Rough figures, taken from calculations and perturbed at random.

What does approximate HSE give for the energy at the As site in the second atomic layer of GaAs relative to the main interface site of C incorporated on the As sublattice at the In₀.₂₅Ga₀.₇₅As-on-GaAs(001) interface (1.56 x 10^14 cm^-2)? about 0.05 eV.
With the approximate r²SCAN functional, the barrier to long-range migration in three dimensions for interstitial titanium diffusion in bixbyite yttrium sesquioxide (+4 charge state) (remark: r2SCAN's barrier changed by -0.51 eV from the smaller supercell to the larger, so it may not be converged in the cell's size) works out to about 1.66 eV.
Density functional theory with approximate HSE06+SOC puts the conduction band discontinuity ΔE_c (positive if higher in In₀.₃₇₅Al₀.₂₅Ga₀.₃₇₅As) for the interface of GaAsSb (Sb fraction 0.0625) with In₀.₃₇₅Al₀.₂₅Ga₀.₃₇₅As (substrate: In₀.₁₂₅Al₀.₈₇₅As(001)) at about -0.12 eV.
Based on approximate HSE, the ΔE_seg (In₀.₂₅Ga₀.₇₅N bulk → interface) for C incorporated on the N sublattice at the In₀.₂₅Ga₀.₇₅N-on-GaN(0001) interface (2.85 x 10^14 cm^-2) is estimated at about -0.05 eV.
System: the complex formed by a missing zinc atom and substitutional nitrogen on the oxygen site in zinc monoxide (remark: N_O–v_Zn can rearrange into a lower defect); functional: approximate HSE; metastable (+/2+) thermodynamic transition level below the conduction band edge: 1.53 eV.
Entry for vacancy-mediated hafnium diffusion on the gallium sublattice in gallium(III) antimonide (-2 charge state) (remark: At the lowest form or the saddle a carrier is only weakly bound, and spreads over much of the supercell): approximate r²SCAN maximum E_saddle among steps that move the dopant = 0.93 eV.
The approximate HSE prediction for the (-/0) thermodynamic transition level above the valence band edge of the complex formed by substitutional calcium on the gallium site and substitutional beryllium on the gallium site in gallium mononitride is about 0.3 eV.
Q: What is the approximate HSE06+SOC conduction band discontinuity ΔE_c (positive if higher in AlAs) for the interface of InAlP (In fraction 0.625) with AlAs (substrate: GaAs(001))? A: about -0.13 eV.
